# Properties predicted by machine learning (not simulated directly)

Crystal & Symmetry & System & Theory & Remark & Result \\
\hline
Sn-doped hcp-Co at 800 K & - & - & ML-r2SCAN & - & free energy of segregation to grain boundaries -0.6 eV \\
a-Al2O3 with a V3Ir overlayer & - & - & ML-r2SCAN & a learned potential made the glass & unrelaxed work of separation 2.7 J/m² \\
film of RhO2 on Ge(111) & - & - & ML-r2SCAN with HSE06 band edges & this method failed a lab check & electron barrier 0.5 eV \\
TiTeO4 & P-421m, No. 113 & (001) slab & ML-RPBE & - & adsorption energy of S by RPBE 1.3 eV \\
Sb4Ge2Se & R-3m, No. 166 & (0001) slab & ML-r2SCAN+rVV10 & - & work function 4.5 eV \\
a-SiO1.45N0.36/Si interface & - & - & ML-r2SCAN with hybrid band edges, after melting in r2SCAN & this method failed a lab check & electron barrier 2.7 eV \\
BeHfNa2Si2O8 & C2, No. 5 & (20-1) slab & ML-r2SCAN & - & ionization energy 6.1 eV \\
film of InP3 on GaN(10-10) & - & - & ML-r2SCAN & - & interface energy 1.5 J/m² \\
Al2SmP4HO15 & P-1, No. 2 & - & ML-r2SCAN & - & formation energy -2.8 eV per atom \\
Si1−xGex (x = 0.90625)/Al0.1875Ga0.8125As0.5625P0.4375 heterostructure, pseudomorphic on GaAs(001) & - & - & ML-HSE06 + SOC & this method failed a lab check & electron barrier from the first layer into the second 0.2 eV \\
Sr2ZnSnN & P21/m & - & ML-PBEsol & - & phonon-limited resistivity at 300 K 58 μΩ cm \\
In0.0625Al0.75Ga0.1875N/In0.0625Al0.3125Ga0.625N heterostructure, pseudomorphic on GaN(10−10) & - & - & ML-HSE06 + SOC & this method failed a lab check & hole barrier from the first layer into the second -0.3 eV \\